# Surrogate-model predictions for real and hypothetical materials

ML-r²SCAN with HSE06's shift run on a-Si₀.₆₉Ge₀.₁₇S₀.₁₄ (remark: a learned potential made the glass; this method failed a lab check) finished: estimated Tauc optical gap = 1.22 eV
ML-r²SCAN run on Ca18In3CuAg16 [Amm2] finished: estimated band gap = 0.00 eV
an ML model of a dielectric-dependent hybrid + spin-orbit coupling run on β-Al₀.₂₅In₀.₂₅Ga₁.₅O₃/β-(Al₀.₃₇₅Ga₀.₆₂₅)₂O₃ heterostructure on a (010) β-Al₀.₅Ga₁.₅O₃ substrate (remark: this method failed a lab check) finished: valence band step from the second layer to the first layer = 0.02 eV
ML-r²SCAN run on body-centered cubic zinc metal, dilute Fe solute finished: ΔH_sol (elemental solute reference) = 0.46 eV
ML-r²SCAN+rVV10 on a learned potential's paths run on Ac₃BiTe₃ [#161], Acᵢ migration, ion charge: 2, path: the easiest finished: migration barrier = 1.17 eV
ML-r²SCAN+U+rVV10 run on CH4Au(CH3)O(NbO4) [P21] finished: formation energy per atom = -1.00 eV/atom
ML-HSE06 + spin-orbit coupling run on MgS/SiGe (78.125% Ge) heterostructure on a (001) Ge substrate (remark: this method failed a lab check) finished: valence band step from the second layer to the first layer = -2.40 eV
ML-HSE06 run on Cs₉DySb₂S₉ [#198] finished: ε∞ = 3.59
ML-r²SCAN run on crystalline Mg3Ni on amorphous HfO2 with 7 O/nm² between them (remark: a learned potential made the glass; this method failed a lab check) finished: EWF = 3.46 eV
ML-r²SCAN+rVV10 run on CaSnI4 [P2/m] (remark: without LO-TO splitting) finished: highest phonon wavenumber at q = 0 (without LO–TO splitting) = 185 cm⁻¹
an ML model of a learned potential run on amorphous Si0.87Mg0.13OxNy (N/(N+O) = 0.27) finished: density ρ = 2.55 g/cc
ML-HSE06 run on BeSc2Se4 [P321] finished: estimated band gap = 1.80 eV
ML-r²SCAN run on Mg₂FeIr₂ [#139] finished: incompressibility = 119 GPa
an ML model of a dielectric-dependent hybrid + spin-orbit coupling run on KTaO₃/KTa₀.₂₅Nb₀.₇₅O₃ heterostructure on a (001) PbSn₀.₅Ti₀.₅O₃ substrate (remark: this method failed a lab check) finished: conduction band step from the first layer to the second layer = -0.61 eV
ML-r²SCAN with HSE06 band edges run on dilithium peroxide [#189], hydrogen interstitial (Hᵢ) (remark: further charges may be stable) finished: trap level Et − Ev (−/0) = 1.45 eV
ML-r²SCAN run on (001) GdYPt surface [#62] finished: r²SCAN adsorption energy of NH₃ = -1.00 eV
ML-r²SCAN run on GaCrS₃ [#62], 300 K finished: κ_lat without phonon-isotope scattering = 18.9 W m⁻¹ K⁻¹
an ML model of the study of a defect (r²SCAN, against HSE06's band edges) run on K₂MgSbI [#129], carbon interstitial (Cᵢ) (remark: further charges may be stable) finished: E_form (mid-gap Fermi level, growth conditions favoring the defect) = 4.15 eV
ML-r²SCAN run on amorphous U44Sc34Si22 oxide (remark: a learned potential made the glass) finished: estimated Eg including tail states = 2.81 eV
ML-r²SCAN+rVV10 with HSE06 band edges run on orthorhombic BaI₂(100)/tetragonal Cu₂ZnGeSe₄(001) heterojunction finished: valence band step from the substrate to the film = -2.15 eV
ML-r²SCAN run on CaY₂TaZnN₅ [#2] finished: electronic contribution to the dielectric constant from r2SCAN = 6.82
an ML model of a dielectric-dependent hybrid + spin-orbit coupling run on AgNbO3/La0.5Bi0.5LuO3 on YInO3(001) (remark: this method failed a lab check) finished: conduction band step from the first layer to the second layer = 1.81 eV
ML-r²SCAN with hybrid band edges run on a-B₀.₈Ti₀.₂O₁.₃₇N₀.₁₅/ML WSe₂ stack (remark: a learned potential made the glass; this method failed a lab check) finished: conduction band step from the semiconductor to the insulator = 0.88 eV
ML-r²SCAN with HSE06 band edges run on 3C-SiC(001) covered by TaC (remark: this method failed a lab check) finished: electron Schottky barrier = 0.32 eV
ML-r²SCAN with HSE06's shift run on a-Si₀.₆₈Zr₀.₁₈Ti₀.₁B₀.₀₄O₁.₉₈ (remark: a learned potential made the glass; this method failed a lab check) finished: estimated Tauc optical gap = 4.95 eV
ML-r²SCAN+rVV10 run on film of monoclinic Ta₂Te₃(201̄) on anosovite-type Ta₃N₅(001) (remark: this method failed a lab check) finished: ideal work of separation = 0.53 J/m^2
ML-r²SCAN run on Ti3Zr on amorphous Al2O3 (remark: a learned potential made the glass; this method failed a lab check) finished: EWF = 3.70 eV
ML-r²SCAN+rVV10 run on film of tetragonal AgInS₂(101) on monoclinic HgCdO₂(111̄) (remark: this method failed a lab check) finished: ideal work of separation = 0.75 J/m^2
ML-r²SCAN+rVV10 run on (010) ZrNb surface [#59] finished: surface energy σ = 2.08 J/m^2
ML-r²SCAN+rVV10 run on ML TiS₃/VS₂ finished: Wad (unrelaxed) = 0.31 J/m^2
ML-r²SCAN with HSE06's shift run on a-Si₀.₄₁Ge₀.₂₇Zn₀.₂₂La₀.₁O₁.₇₃ (remark: a learned potential made the glass; this method failed a lab check) finished: estimated Tauc optical gap = 5.09 eV
ML-r²SCAN run on face-centered cubic platinum, dilute Si solute finished: ΔH_sol (elemental solute reference) = -1.40 eV